Estimated by a model fitted to DFT

Within ML-DFT-r2SCAN, Se migration by the interstitial mechanism in BN (space group P63/mmc) (hexagonal, charge +1) is found to have a migration barrier of 0.26 eV.
I migration by the vacancy mechanism in SiC (space group P63mc) (4H, on C's site, paired with a vacancy of C, charge +1) was studied in surrogate DFT-r2SCAN, where its migration barrier equals 4.84 eV.
Interstitial Mn (Mn(i)) diffusion in tetragonal titanium(IV) oxide (TiO2) (space group P4_2/mnm, tetragonal) (rutile, +3 charge state) was studied in surrogate DFT-HSE06, where its migration barrier equals 1.15 eV.
Within ML-DFT-HSE06, interstitial Co (Co(i)) diffusion in tetragonal ordered In0.5Ga0.5As (space group P-4m2, tetragonal) (ordered zinc-blende, neutral) is found to have a migration barrier of 0.25 eV.
Within surrogate DFT-r2SCAN, interstitial S (S(i)) diffusion in cubic carbon (C) (space group Fd-3m, cubic) (diamond-cubic, +2 charge state) is found to have a migration barrier of 2.27 eV.
Within ML-estimated DFT-HSE06, Sb migration by the vacancy mechanism in Ga2O3 (space group C2/m) (β-phase, on Ga's site, paired with a vacancy of Ga, charge -3) is found to have a migration barrier of 2.6 eV.
N migration by the interstitial mechanism in Co (space group P63/mmc) (hcp) was studied in ML-predicted DFT-r2SCAN, where its migration barrier equals 1.11 eV.
Within ML-predicted DFT-r2SCAN, Hf migration by the interstitial mechanism in InP (space group F-43m) (zinc-blende, charge 0) is found to have a migration barrier of 1.33 eV.